Compound & Space group & System & Method & Remark & Result \\
\hline
C$_4$Sc$_2$Zr$_3$ & C2/m & - & ML-r2SCAN & - & estimated energy band gap 0.00 eV \\
Cd$_2$NiSe$_3$(100) slab & Cmc2$_1$ & - & ML-RPBE & - & RPBE-calculated hydrogen adsorption energy ΔE_H* 0.66 eV \\
As$_3$B$_5$S$_3$ & Cc & sulfur-on-arsenic antisite defect & ML-r2SCAN+rVV10 with HSE06 band edges & further charges may be stable & charge-state transition level (0/1+) referenced to the VBM 1.67 eV \\
CaZrO3/BaSnO3 on La0.5Bi0.5ScO3(001) & - & - & an ML model of a dielectric-dependent hybrid + spin-orbit coupling & this method failed a lab check & hole barrier from the first layer into the second layer 0.20 eV \\
1L PbI$_2$ supported on Zn (10$\bar{1}$0) & - & - & ML-r2SCAN+rVV10 with HSE06 band edges & this method failed a lab check & electron injection barrier 0.01 eV \\
layered perovskite Li$_2$O$_7$SrTa$_2$ & I4/mmm & - & ML-r2SCAN & - & CBM effective mass 0.49 m0 \\
C$_2$N$_2$O$_2$Sr & C2/c & nitrogen-on-oxygen antisite defect & ML-r2SCAN with HSE06 band edges & further charges may be stable & charge-state transition level (1-/0) referenced to the VBM 2.57 eV \\
Li$_4$O$_5$Re(231) slab & I4/m & - & ML-r2SCAN & - & work function φ 3.43 eV \\
PdSi(10$\bar{1}$0) slab & P6$_3$/mmc & - & ML-RPBE & - & RPBE-calculated oxygen adsorption energy ΔE_O* -0.43 eV \\
film of a-Ge$_{0.6}$Hf$_{0.4}$O$_{1.71}$N$_{0.19}$ on 4H-SiC & - & - & ML-r2SCAN with hybrid band edges & a learned potential made the glass; this method failed a lab check & conduction-edge offset (insulator relative to the semiconductor) 0.35 eV \\
CHf$_4$Sc$_3$ & C2/m & - & ML-r2SCAN & - & resistivity ρ at 300 K 102 μΩ cm \\
cubic MgPd (111)/fluorite-type HgF$_2$ (111) interface & - & - & ML-r2SCAN+rVV10 with HSE06 band edges & this method failed a lab check & electron injection barrier -0.26 eV \\